Predictions of a model fitted to DFT for materials that may not exist (not first-principles results):

Calculations on the (110) facet of Al₉Hg₂As₈Se₂S in P1̄ with an ML model of the study of adsorption in HSE06 (starting from r²SCAN's structures) yield a hybrid-DFT (HSE06) adsorption energy for *S of -0.73 eV.